Estimated by a model fitted to DFT

| Formula | Theory | Remark | Work of separation [J/m²] |
|---|---|---|---|
| monoclinic ZrTe3(10-1)/hexagonal NbN(10-11) | ML-predicted r²SCAN+rVV10 | - | 2.41 |
| tetragonal WB(001)/tetragonal Ba2PbO4(001) | ML-predicted r²SCAN+rVV10 | this method failed a lab check: work of separation | 2.14 |
| I-42m V3S(110) on P213 CoSi(100) | ML-predicted r²SCAN+rVV10 | - | 3.54 |
| hexagonal TiB2(10-11)/rhombohedral SrSn2As2(0001) | ML-predicted r²SCAN+rVV10 | - | 1.09 |
| Ir(111) on Ga2O3(11−20) (corundum type) | ML-predicted r²SCAN+rVV10 | this method failed a lab check: a work of adhesion's change between two substrates | 1.85 |
| WC-type ZrTe(10-11)/C15 MgCu2(100) | ML-predicted r²SCAN+rVV10 | - | 2.16 |
| Fm-3m Co(100) on I4/mcm Zr2Ni(101) | ML-predicted r²SCAN+rVV10 | - | 4.26 |
| hexagonal YGa2(10-11)/monoclinic Pd7Se2(001) | ML-predicted r²SCAN+rVV10 | - | 3.01 |
| cubic MgAl2O4(100)/SnSe(010) [Cmcm] | ML-predicted r²SCAN+rVV10 | - | 0.61 |
| Pnma Ru4Si3(001) on I-42d MgGeP2(110) | ML-predicted r²SCAN+rVV10 | this method failed a lab check: work of separation | 2.51 |
| hexagonal Tm(10-10)/tetragonal Sr3Ti2O7(001) | ML-predicted r²SCAN+rVV10 | this method failed a lab check: work of separation | 1.72 |
| cubic NbRuSb(110)/cubic ZnS(110) | ML-predicted r²SCAN+rVV10 | - | 1.2 |
| monoclinic TaSb2(20-1)/rock-salt HoAs(100) | ML-predicted r²SCAN+rVV10 | - | 0.82 |
| Fm-3m Rh(111) on Aea2 Si2CN4(100) | ML-predicted r²SCAN+rVV10 | this method failed a lab check: work of separation | 1.97 |
| CrB-type NiB(111)/hexagonal ZnS(10-10) | ML-predicted r²SCAN+rVV10 | this method failed a lab check: work of separation | 1.09 |
| tetragonal TiAl(101)/cubic V3Ge(100) | ML-predicted r²SCAN+rVV10 | - | 3.97 |
| zinc-blende AlSb(110)/tetragonal BaZrN2(001) | ML-predicted r²SCAN+rVV10 | - | 0.64 |
| cubic MgPd(100)/tetragonal Fe2B(001) | ML-predicted r²SCAN+rVV10 | - | 3.25 |
| tetragonal Sr3SiO5(101)/monoclinic Y2GeO5(10-1) | ML-predicted r²SCAN+rVV10 | - | 1.64 |
| hexagonal Co(0001)/cubic Li2Se(110) | ML-predicted r²SCAN+rVV10 | this method failed a lab check: work of separation | 1.16 |
| Im-3m Na(111) on Pm-3m TmTl(111) | ML-predicted r²SCAN+rVV10 | - | 1.09 |
| δ-Ni2Si(100)/A-type Nd2O3(01-11) | ML-predicted r²SCAN+rVV10 | this method failed a lab check: work of separation | 1.96 |
| Co(0001) on Mo-terminated A15-type Mo3Si(110) | ML-predicted r²SCAN+rVV10 | this method has passed no lab check, and failed one on pairs that react | 4.44 |
| cubic Co2MnGa(111)/trigonal MgO2H2(0001) | ML-predicted r²SCAN+rVV10 | this method failed a lab check: work of separation | 0.62 |